# Neural-network predictions (not calculations)

At the ML-r²SCAN level, amorphous indium magnesium silicon tantalum oxide (Mg/(In+Mg+Si+Ta) = 0.21, Si/(In+Mg+Si+Ta) = 0.04, Ta/(In+Mg+Si+Ta) = 0.04) (remark: a learned potential made the glass) shows a static dielectric constant of 15.1. At the ML-r2SCAN+rVV10 level, Li2ReBr6 (space group C2/m, No. 12) shows an estimated band gap of 1.65 eV. At the ML-r2SCAN+U level, CuRhTeO6 (space group C2/c, No. 15) shows a plasma frequency of 0.86 eV. At the ML-r²SCAN level, a (112)-oriented surface of ordered Ge0.5Si0.5C (space group P-4m2, No. 115) shows a surface energy of 2.81 J/m². At the ML-r²SCAN level, Cr5Pt (space group C2/m) shows an estimated band gap of 0.00 eV. At the ML-r²SCAN level, a (11-21)-oriented surface of Ag2BaMg(PO4)2 (space group P-3, No. 147) (from the bulk band edges) shows an ionization potential of 6.35 eV. According to ML-r2SCAN with hybrid band edges, the amorphous Al0.9Hf0.1O1.55/GaAs insulator-semiconductor interface (remark: a learned potential made the glass; this method failed a lab check) has an electron barrier of 2.31 eV. According to ML-HSE06, amorphous Sc44Ge43Mg13 oxynitride with 28% N (remark: a learned potential made the glass) has an estimated gap with tail states of 3.87 eV.